Surrogate-model predictions

formula	theory	remark	result
tetragonal AuI (001) covered by trigonal Ni₂In₃ (011̄1)	ML-r²SCAN+rVV10	this method failed a lab check: work of separation	ideal work of separation (W_sep) 0.4 J/m²
Pd (111)/B-terminated HfB₂ (0001) (aluminium diboride structure) interface	ML-r²SCAN+rVV10	this method has passed no lab check, and failed one on pairs that react	separation work 4.58 J/m²
orthorhombic W₂C (101) covered by hexagonal Nb₃Se₄ (112̄0)	ML-r²SCAN+rVV10	-	ideal work of separation (W_sep) 2.5 J/m²
tetragonal MgAs₄ (101) covered by tetragonal SrMoO₄ (001)	ML-r²SCAN+rVV10	-	ideal work of separation (W_sep) 0.68 J/m²